All values below are estimates from a machine-learned model of what the named method would give, not calculations or measurements. Some random noise has been added.

Modelling a pair of adjacent defects in ML MoTe2 comprising an extra Hf atom on the monolayer and the Fe adatom (remark: all defects neutral) with surrogate HSE06, one finds that the binding energy is 0.5 eV.
For reference, the surrogate HSE06 binding energy (positive if they attract) (between neutral defects) for the (Ga$_{\mathrm{Si}}$–Ga$_{\mathrm{Si}}$) defect complex in 3C-SiC (F$\bar{4}$3m) is about 1.1 eV.
The predicted complex binding energy for neutral pair from neutral constituents (> 0 is attractive) for the chlorine–indium complex (Cl_O–In_Ge) in rutile GeO2 (P42/mnm, no. 136), using surrogate HSE06, is about 3.3 eV.
Using surrogate HSE06, we find that the association energy (positive if bound) for neutral pair from neutral constituents for the O_i-Zr_i associate in monoclinic zirconia (P2_1/c) is 5.5 eV.
Property: binding energy (positive if they attract) (between neutral defects); system: the O–Sb complex (O_{i}–Sb_{Ge}) in tetragonal GeO2; surrogate HSE06 value: 1.51 eV.
In this work, the binding energy (positive if they attract) (between neutral defects) for the Hf–Ru complex (Hf(Si)–Ruᵢ) in 4H-carborundum at the surrogate HSE06 level is about 0.4 eV.
Applied to F on the Se sublattice and a single Zr adatom on neighbouring sites in ML MoSe2, surrogate HSE06 gives the binding energy (energy released when two neutral defects form a neutral pair) as about 3.6 eV.
For the silver-vacancy pair (Ag_i–v_P) in zinc-blende GaP (F-43m, cubic), the Eb (neutral defects, positive means attraction) expected from surrogate HSE06 is 3.04 eV.
Density functional theory with surrogate HSE06 puts the binding energy (positive if they attract) (between neutral defects) for the S$_\text{i}$–Ta$_\text{Zr}$ center in monoclinic Hf1 O4 Zr1 (Pc, monoclinic, alloy with ordered site occupancy) at 3.87 eV.
If surrogate HSE06 is used for Ag_i-Te_O in rutile titanium(IV) oxide, the resulting complex binding energy (positive = bound) for neutral pair from neutral constituents is -0.3 eV.
The surrogate HSE06 functional places the binding energy (positive if they attract) (between neutral defects) for the Ru<sub>i</sub>–B<sub>Cd</sub> pair in zinc-blende CdTe at 2.5 eV.
The binding energy E_b (neutral pair from neutral constituents, positive = bound) obtained with surrogate HSE06 for Ni substituting for Ti paired with a Zn interstitial in antiferrodistortive SrTiO₃ is 4.2 eV.
The surrogate HSE06 data give the E_bind (energy released on pairing) for neutral defects for Cr on Zr's site next to Mg on Zr's site in ZrSiO4 (I41/amd) as about 1.69 eV.
Estimated pairing energy (isolated defects minus complex) for neutral pair from neutral constituents for Ni on Ge's site next to interstitial Ru in rutile GeO2 (P42/mnm) (surrogate HSE06): 3.45 eV.
The value we adopt for the surrogate HSE06 binding energy Eb (neutral pair from neutral constituents, energy released on pairing) of the rhenium-molybdenum pair (ReHf–MoHf) in o-HfO2 (Pca2_1) is about 0.3 eV.
Turning to a zinc–carbon defect pair (Zn$_\text{Zr}$–C$_\text{O}$) in baddeleyite (ZrO$_{2}$), the surrogate HSE06 binding energy (positive if they attract) (between neutral defects) amounts to about 3.23 eV.
